At the ML-r2SCAN with HSE06's shift level, non-crystalline GaGeSiSe (atomic ratio Ga:Ge:Si:Se = 11:33:19:37) (remark: a learned potential made the glass; this method failed a lab check) shows an estimated Tauc gap of 0.9 eV.
At the ML-DD-RSH-CAM level, a missing O atom (V<sub>O</sub>) in KNa<sub>4</sub>NbO<sub>5</sub> [P-1] (remark: further charges may be stable) shows a transition level above valence band (0/-1) of 6.3 eV.
According to ML-r2SCAN+U, BaMgVF<sub>7</sub> [P2<sub>1</sub>/c] has a shear modulus of 31 GPa.
At the ML-DFT-r2SCAN level, La<sub>5</sub>Au<sub>2</sub>C<sub>2</sub>(041) [Pbam] shows a surface energy of 0.8 J/m2.
At the ML-r2SCAN+rVV10 level, monolayer BiOBr on Rh(110) shows a unrelaxed work of separation of 0.8 J/m².
At the ML-r2SCAN+rVV10 level, a neutral missing Cu atom (V<sub>Cu</sub>) in Cs<sub>2</sub>Cu<sub>2</sub>HfTe<sub>4</sub> [C222] (Cu-rich) shows a formation energy of 0.7 eV.
According to ML-DD-RSH-CAM, a substitutional H impurity at the Se site (H<sub>Se</sub>) in Ba<sub>2</sub>B<sub>4</sub>Se<sub>13</sub> [P2<sub>1</sub>/c] (remark: further charges may be stable) has a transition level above valence band (+1/0) of 0.9 eV.
At the ML-r2SCAN with HSE06's shift level, non-crystalline Si<sub>32.7</sub>P<sub>3.2</sub>O<sub>45.5</sub>N<sub>18.6</sub> (remark: a learned potential made the glass; this method failed a lab check) shows an estimated Tauc gap of 5.6 eV.
According to ML-HSE06 + SOC, In0.3125Al0.6875As0.5625Sb0.4375/InP on InAs(110) (remark: this method failed a lab check) has a hole barrier from the first layer into the second of 0.4 eV.
At the ML-r2SCAN with HSE06 band edges level, AuCu on top of AlN(0001) (remark: this method failed a lab check) shows an electron barrier of 2.4 eV.
At the ML-r2SCAN+rVV10 with HSE06 band edges level, Zn(0001) on NaF(110) shows an electron barrier of 3.2 eV.
At the ML-r2SCAN+rVV10 level, Ba<sub>4</sub>P<sub>2</sub>Te [R-3m] (remark: without LO-TO splitting) shows a highest zone-center phonon frequency of 206 cm-1.